ML estimates for real and hypothetical materials:

When a vacancy on the Sn sublattice in Co1 Sn1 Te1 [No. 61] (in the growth that favours it most) is calculated with ML-r2SCAN with HSE06 band edges (remark: further charges may be stable), the energy of defect formation with the Fermi level at the gap centre is 2.18 eV.
We ran ML-r2SCAN with HSE06 band edges on F on O's site in Bi3Al5O12 [Ia-3d] (in the growth that favours it most) (remark: further charges may be stable) and found that its energy of defect formation with the Fermi level at the gap centre is 1.07 eV.
When N on the O site in O6 V2 Zn1 [No. 12] (in the growth that favours it most) is calculated with ML-r2SCAN with HSE06 band edges (remark: further charges may be stable), the energy of defect formation with the Fermi level at the gap centre is 3.69 eV.
We ran ML-r2SCAN with HSE06 band edges on Te on Ga's site in ScGaTe3 [Cmc21] (in the growth that favours it most) (remark: further charges may be stable) and found that its energy of defect formation with the Fermi level at the gap centre is 1.33 eV.
When interstitial H in CuAl3As2Se2 [P-4m2] (in the growth that favours it most) is calculated with ML-r2SCAN with HSE06 band edges (remark: further charges may be stable), the energy of defect formation with the Fermi level at the gap centre is 1.72 eV.
When Dy on Ca's site in Ca3Cu2Zn2As4 [P-3m1] (in the growth that favours it most) is calculated with ML-r2SCAN with HSE06 band edges (remark: further charges may be stable), the energy of defect formation with the Fermi level at the gap centre is 1.01 eV.
We ran an ML model of the study of a defect (r2SCAN, against HSE06's band edges) on a Nb interstitial defect in stannite Cu$_{2}$HgSnS$_{4}$ (remark: further charges may be stable) and found that its ΔH$_{f}$ of the defect at E$_{F}$ = E$_{VBM}$ + E$_{g}$/2 in its most favorable growth limit is 3.53 eV.
We ran an ML model of the study of a defect (r2SCAN+rVV10, against HSE06's band edges) on a H interstitial defect in Hg1 In1 Sb1 Te1 [No. 160] (remark: further charges may be stable) and found that its ΔH$_{f}$ of the defect at E$_{F}$ = E$_{VBM}$ + E$_{g}$/2 in its most favorable growth limit is 1.22 eV.
When Li on the Ca site in Ca14 Cd1 Hg1 O16 [No. 123] is calculated with an ML model of the study of a defect (r2SCAN, against HSE06's band edges, with one trapped carrier's self-interaction removed) (remark: further charges may be stable), the ΔH$_{f}$ of the defect at E$_{F}$ = E$_{VBM}$ + E$_{g}$/2 in its most favorable growth limit is 0.16 eV.
When interstitial Tm in B5 S12 Tm3 [No. 53] (in the growth that favours it most) is calculated with ML-r2SCAN with HSE06 band edges (remark: further charges may be stable), the energy of defect formation with the Fermi level at the gap centre is 3.86 eV.
We ran ML-r2SCAN+rVV10 with HSE06 band edges on interstitial As in Al2SbAs [P-4m2] (in the growth that favours it most) (remark: further charges may be stable) and found that its energy of defect formation with the Fermi level at the gap centre is 3.23 eV.
When a vacancy on the O sublattice in Be1 O1 [No. 216] (in the growth that favours it most) is calculated with ML-r2SCAN with HSE06 band edges (remark: further charges may be stable), the energy of defect formation with the Fermi level at the gap centre is 2.21 eV.